At the ML-r2SCAN level, Y5ScZn4 [Pmmm, orthorhombic] shows a plasma frequency ω_p of 2.66 eV. According to ML-r2SCAN, SrNiIn2 [Cmcm] has a plasma frequency ω_p of 4.19 eV. At the ML-r2SCAN level, Al7Zn8Pd13 [Cmmm] shows a plasma frequency ω_p of 6.26 eV. At the ML-r2SCAN level, BaPd8P2 [R32, rhombohedral] shows a plasma frequency ω_p of 2.88 eV.